Estimated by a model fitted to DFT

According to ML-HSE, the hafnium–arsenic complex (Hf_Si–As_Si) in low quartz (silicon dioxide) has an Eb for As_Si[+] + Hf_Si[0] → (As_Si–Hf_Si)[+] (positive = bound) of 0.26 eV.
At the ML-predicted HSE level, the lanthanum–fluorine complex (La_Ge–F_O) in rutile germanium oxide in P4_2/mnm shows an Eb for F_O[+] + La_Ge[+] → (F_O–La_Ge)[2+] (positive = bound) of 0.49 eV.
According to estimated HSE, the lithium–chlorine complex (Li_Ga–Cl_O) in monoclinic gallia has an Eb for Cl_O[+] + Li_Ga[2-] → (Cl_O–Li_Ga)[-] (positive = bound) of 1.67 eV.
At the ML-estimated HSE level, Mg on Zr's site next to Se on O's site in HfZrO4 in Pc (an ordered alloy) shows an Eb for Mg_Zr[0] + Se_O[4+] → (Mg_Zr–Se_O)[4+] (positive = bound) of 3.77 eV.
According to ML-estimated r²SCAN, migration of the sulfur interstitial in calcium fluoride in Fm-3m (fluorite-type, -2 charge state) has a migration barrier of 1.59 eV.
At the estimated HSE level, the hydrogen–titanium complex (H_i–Ti_Cu) in dicopper oxide in Pn-3m (remark: shallow levels aren't counted) shows a transition level ε(2+/+) measured down from the CBM of 1.95 eV.
At the ML-HSE level, migration of the vanadium interstitial in hafnium orthosilicate in I4_1/amd (zircon-type, +3 charge state) shows a migration barrier of 0.77 eV.
According to ML-predicted HSE, the tantalum–lanthanum complex (Ta_Al–La_Al) in wurtzite aluminum nitride in P6_3mc has an Eb for La_Al[0] + Ta_Al[-] → (La_Al–Ta_Al)[-] (positive = bound) of 0.59 eV.
According to surrogate HSE, the selenium–indium complex (Se_O–In_Hf) in monoclinic hafnium dioxide in P2_1/c has an Eb for neutral defects (positive = bound) of 1.79 eV.
At the ML-estimated HSE level, the tungsten–carbon complex (W_Zr–C_Zr) in baddeleyite (zirconium oxide) shows an Eb for EF at the CBM (positive = bound) of 0.47 eV.
According to ML-estimated r²SCAN, vacancy-assisted diffusion of substitutional niobium on aluminum sites in aluminium oxide in C2/m (θ-phase, -1 charge state) has a migration barrier of 2.86 eV.
At the ML-predicted HSE level, the lithium–palladium complex (Li_i–Pd_Ge) in diamond-cubic germanium in Fd-3m shows an Eb for Pd_Ge[2-] + Li_i[+] → (Pd_Ge–Li_i)[-] (positive = bound) of 0.77 eV.
According to ML-predicted HSE, B on Si's site next to Li on Si's site in beta-Si3N4 in P63/m has an Eb for neutral defects (positive = bound) of 1.09 eV.
At the ML-r²SCAN level, migration of the bromine interstitial in zinc(II) oxide in P6_3mc (wurtzite, +3 charge state) shows a migration barrier of 0.95 eV.
At the surrogate HSE level, the cobalt–tellurium complex (Co_i–Te_C) in cubic diamond (carbon) (remark: shallow levels aren't counted) shows an acceptor ionization energy (0/-) of 4.62 eV.
At the ML-predicted HSE level, the copper–strontium complex (Cu_i–Sr_B) in boron nitride in F-43m shows an Eb for Sr_B[-] + Cu_i[-] → (Sr_B–Cu_i)[2-] (positive = bound) of 0.43 eV.